ML-r2SCAN predicts that a stack with a mixed oxide of promethium (75%) and lithium (25%) between amorphous SiO2 and amorphous HfO2 (remark: a learned potential made the glass; this method failed a lab check; the HfO2 is largely crystalline) has a gate threshold voltage shift of -0.675 V.
ML-r2SCAN predicts that the (110) surface of CuGa2PN4 (space group Pmn21) (from the bulk band edges) has a VBM depth below vacuum of 5.01 eV.
ML-HSE06 gives the (10-2) face of monoclinic RbNaMgCl4 (space group P21/c) (from the bulk band edges) a VBM depth below vacuum of 7.61 eV.
ML-HSEsol predicts that cubic Hg3BeO4 (space group P-43m) has a formation enthalpy of -0.80 eV/atom.
ML-r2SCAN gives the (20-21) face of hexagonal Ca2AgScTe4 (space group P-6) (from the bulk band edges) a VBM depth below vacuum of 4.77 eV.
ML-r2SCAN predicts that the (101) face of orthorhombic YScNi2Zn (space group Imm2) has a work function of 3.16 eV.
ML-r2SCAN predicts that PtSn4 on Si(110), with segregated P has a γ_int of 0.56 J m-2.
ML-r2SCAN+rVV10 predicts that melt-quenched amorphous Si14.8Ba14.4Al14.4O38.4N18.1 (remark: a learned potential made the glass) has a volumetric mass density of 3.99 g/cm³.
ML-HSE06 gives cubic trizirconium tetranitride (Zr3N4) (space group I-43d) a formation enthalpy of -1.64 eV/atom.
ML-r2SCAN predicts that orthorhombic CaNi2AsN (space group Cmcm) has an intrinsic resistivity at 300 K of 33.2 uOhm cm.
ML-PBEsol predicts that the (041) face of orthorhombic Sn4O (space group Cmce) has a work function of 4.34 eV.
ML-r2SCAN gives Th2Mg4Ta2Mo6O25 (space group P63/m) (temperature: 300) an isotopically pure average lattice thermal conductivity at room temperature (r2SCAN, BTE) of 5.4 W/(m K).
ML-r2SCAN predicts that Na2GdHoGe2O8 (space group Pnma) has an isotopically pure average lattice thermal conductivity at room temperature (r2SCAN, BTE) of 2.43 W/(m K).
ML-r2SCAN predicts that rhombohedral La9Ag17Sn (space group R3m) has an elastic shear modulus of 19.5 GPa.
ML-r2SCAN+rVV10 gives Ni2SbSe2 (2L) (remark: this method failed a lab check) a work of adhesion (Wad) of 0.492 J m-2.
ML-r2SCAN on a learned potential's paths gives Ag vacancy migration in cubic argentous oxide (Ag2O) (space group Fm-3m) (ion charge: 1, path: the easiest) a migration energy of 0.06 eV.
ML-r2SCAN+rVV10 gives triclinic Ta2P3Se8 (space group P1) an elastic shear modulus of 16.3 GPa.
ML-r2SCAN+rVV10 with HSE06 band edges predicts that a RuB2(001)/HfSiO4(101) stack (remark: this method failed a lab check) has a barrier height ΦBn of 3.46 eV.
ML-r2SCAN gives crystalline AlIr on amorphous Al2O3 with 2 O/nm² between them (remark: a learned potential made the glass; this method failed a lab check) an effective work function of 4.75 eV.
ML-r2SCAN+rVV10 gives melt-quenched amorphous GaS (remark: a learned potential made the glass) a volumetric mass density of 3.91 g/cm³.
ML-r2SCAN+rVV10 predicts that amorphous Ca64Zr36 oxide (remark: a learned potential made the glass) has a volumetric mass density of 3.87 g/cm³.
ML-r2SCAN+rVV10 predicts that amorphous Bi59Fe41 oxide (remark: a learned potential made the glass) has an energy of formation ΔEf of -1.55 eV/atom.
ML-r2SCAN gives trigonal RbAg2SbS4 (space group P3221) (remark: without LO-TO splitting) an ω_max(Γ) of 375 cm-1.
ML-r2SCAN predicts that orthorhombic NaSc10TiW2N5 (space group Amm2) has a B0 of 103 GPa.